Estimates, from a fitted model

Columns: ML-estimated average volume per atom [Å³/atom]; ML-estimated thermal conductivity [W/m·K]; ML-estimated compression modulus [GPa]
SbCuCBr4O: 28.1, 0.76, 11.0
BaAl2C2: 15.63, 9, 103
NiLi4H10N3 [I2_13]: 8.09, 2.2, 27.3
GaC4NH9Cl5: 14.45, 1.2, 9.0
Sr3GaIr2ClO8: 14.09, 2.0, 119
RbAsPO6: 14.32, 2.4, 52
ZrFe0.05Ru0.95: 17.09, 80, 187
Rb3H10P2CCl2O11: 13.26, 0.9, 20.8